Surrogate-model predictions

surrogate r²SCAN+rVV10 gives CoGe(100) on Sb<sub>2</sub>Te<sub>2</sub>Se(0001) (remark: this method failed a lab check: work of separation) an interface separation energy of 0.92 J m⁻².

surrogate r²SCAN+rVV10 gives an Ir4Si5(001)/K2PtCl4(201) junction (remark: this method failed a lab check: work of separation) an interface separation energy of 0.73 J m⁻².

surrogate r²SCAN+rVV10 predicts that HgIn(01-12) on Ta<sub>2</sub>Si(211) has an interface separation energy of 2.05 J m⁻².

surrogate r²SCAN+rVV10 gives V<sub>2</sub>AlC(10-10) on In(101) an interface separation energy of 1.64 J m⁻².